Machine-learning estimates, not calculations

ML-estimated r2SCAN+rVV10 predicts that the hexagonal Ru2B3 (10-10)/orthorhombic RbO (001) interface (remark: this method failed a lab check: work of separation) has a work of separation of 0.51 J/m².
ML-estimated r2SCAN+rVV10 gives Fm-3m Au(110) on R32 Ni3S2(21-31) a work of separation of 1.34 J/m².
ML-estimated r2SCAN+rVV10 predicts that Pnma ScAlO3(001) on Fm-3m Na2Te(110) has a work of separation of 0.91 J/m².
ML-estimated r2SCAN+rVV10 gives the cubic TiC (100)/body-centered cubic V (111) interface a work of separation of 3.79 J/m².
ML-estimated r2SCAN+rVV10 gives the P-AuBr (001)/triclinic HfZrO4 (101) [baddeleyite (-101)] interface a work of separation of 0.31 J/m².
ML-estimated r2SCAN+rVV10 gives the cubic LuPd (100)/rhombohedral NaBiO3 (0001) interface (remark: this method failed a lab check: work of separation) a work of separation of 7.47 J/m².
ML-estimated r2SCAN+rVV10 gives the hexagonal LaGa2 (0001)/rhombohedral B (10-11) interface (remark: this method failed a lab check: work of separation) a work of separation of 3.07 J/m².
ML-estimated r2SCAN+rVV10 predicts that the tetragonal Nb21S8 (110)/face-centered cubic Al (111) interface has a work of separation of 3.72 J/m².
ML-estimated r2SCAN+rVV10 predicts that the monoclinic BiVO4 (010)/trigonal SrSb2O6 (10-12) interface has a work of separation of 1.06 J/m².
ML-estimated r2SCAN+rVV10 predicts that the hexagonal MnAs (10-10)/cubic Ir (111) interface has a work of separation of 2.99 J/m².
ML-estimated r2SCAN+rVV10 gives the pyrite-type PdAs2 (110)/hexagonal LaGa2 (10-11) interface a work of separation of 2 J/m².
ML-estimated r2SCAN+rVV10 predicts that a film of Sb (0001) on SrF2 (110) (fluorite type) (remark: this method failed a lab check: a work of adhesion's change between two substrates) has a work of separation of 0.22 J/m².
ML-estimated r2SCAN+rVV10 predicts that the monoclinic TaSe3 (001)/orthorhombic MoGe2 (001) interface has a work of separation of 1.67 J/m².
ML-estimated r2SCAN+rVV10 predicts that the body-centered cubic Na (110)/cubic YB12 (110) interface has a work of separation of 1.51 J/m².
ML-estimated r2SCAN+rVV10 gives R-3c LaCuO3(01-12) on Pnma GdScO3(001) (remark: this method failed a lab check: work of separation) a work of separation of 2.82 J/m².
ML-estimated r2SCAN+rVV10 gives the pyrite CuS2 (100)/cubic GaAs (110) interface (remark: this method failed a lab check: work of separation) a work of separation of 0.63 J/m².
ML-estimated r2SCAN+rVV10 predicts that the Cu3Au-type VIr3 (111)/palmierite-type Ba3P2O8 (0001) interface (remark: this method failed a lab check: work of separation) has a work of separation of 0.7 J/m².
ML-estimated r2SCAN+rVV10 predicts that the tetragonal Ta3B2 (100)/hexagonal Ti (10-11) interface has a work of separation of 4.69 J/m².
ML-estimated r2SCAN+rVV10 gives the full-Heusler Co2FeGa (100)/hexagonal PrBr3 (10-11) interface (remark: this method failed a lab check: work of separation) a work of separation of 0.79 J/m².
ML-estimated r2SCAN+rVV10 gives the orthorhombic ScGe2 (001)/palmierite-type Sr3V2O8 (01-12) interface (remark: this method failed a lab check: work of separation) a work of separation of 1.08 J/m².
ML-estimated r2SCAN+rVV10 predicts that the cubic Mo3Ga (110)/cubic Co2MnSi (110) interface has a work of separation of 4.44 J/m².
ML-estimated r2SCAN+rVV10 gives Fm-3m Rh(100) on Cmcm SrSn(001) a work of separation of 2.71 J/m².
ML-estimated r2SCAN+rVV10 predicts that the TaN (10-10) (P-6m2)/tetragonal NaMgAs (001) interface (remark: this method failed a lab check: work of separation) has a work of separation of 0.59 J/m².
ML-estimated r2SCAN+rVV10 predicts that the CsCl-type TiTc (100)/tetragonal Ba2Nb5O9 (001) interface has a work of separation of 2.32 J/m².